Estimates from a network trained on simulations for possibly hypothetical materials (not first-principles results)

CoGe3Te4 [R3m] | ML-r2SCAN+rVV10 | modulus of elasticity: 68 GPa